compound	space group	theory	surface energy σ [J m-2]
Sr4Sb2Te(001) surface	P42_12	ML-r²SCAN+rVV10	0.62